Estimated by a model fitted to DFT

Crystal	Symmetry	Case	Theory	Remark	Result
bixbyite In2O3	Ia-3	Hf on In's site next to interstitial Cr	ML-predicted DFT-HSE06	shallow levels aren't counted	transition level above valence band (+4/+3) 0.96 eV
bulk 2H-WS<sub>2</sub>	-	Te interstitial migration, +2 charge state	estimated DFT-HSE06	-	migration barrier 1.19 eV
α-quartz SiO<sub>2</sub>	-	Fe–F defect pair (FeSi–FO)	estimated DFT-HSE06	-	binding energy (positive if they attract) (F_O(-1) + Fe_Si(-1) → F_O–Fe_Si(-2)) -0.28 eV
w-AlN	-	O–In defect pair (O<sub>i</sub>–In<sub>Al</sub>)	surrogate DFT-HSE06	-	binding energy (positive if they attract) (Fermi level at the valence band's top) -0.01 eV
β-Ga<sub>2</sub>O<sub>3</sub>	-	B interstitial migration, +1 charge state	surrogate DFT-HSE06	-	migration barrier 1.39 eV
zircon-type ZrSiO<sub>4</sub>	-	H–Ti defect pair (H<sub>i</sub>–Ti<sub>Zr</sub>)	ML-estimated DFT-HSE06	-	binding energy (positive if they attract) (between neutral defects) 2.67 eV
rhombohedral LiTaO<sub>3</sub>	-	Ni interstitial migration, +1 charge state	ML-predicted DFT-r2SCAN	-	migration barrier 1.12 eV
alpha-SnO	P4/nmm	Si–La defect pair (SiSn–LaSn)	ML-predicted DFT-HSE06	shallow levels aren't counted	transition level above valence band (+1/-1) 0.4 eV
cubic GaAs	-	Mn–Li defect pair (Mn<sub>i</sub>–Li<sub>Ga</sub>)	ML-predicted DFT-HSE06	shallow levels aren't counted	transition level above valence band (0/-1) 1.03 eV
HfSiO4	I41/amd	N on O's site next to Se on O's site	estimated DFT-HSE06	-	binding energy (positive if they attract) (Fermi level at mid-gap) 0.09 eV
rock salt MgO	-	Zr–Sb defect pair (ZrMg–SbMg)	estimated DFT-HSE06	-	binding energy (positive if they attract) (Sb_Mg(+2) + Zr_Mg(+2) → Sb_Mg–Zr_Mg(+4)) -1.63 eV
molybdenite (MoS<sub>2</sub>)	P6<sub>3</sub>/mmc	Nb–Li defect pair (NbMo–LiMo)	ML-estimated DFT-HSE06	-	binding energy (positive if they attract) (Li_Mo(-1) + Nb_Mo(-1) → Li_Mo–Nb_Mo(-2)) -0.23 eV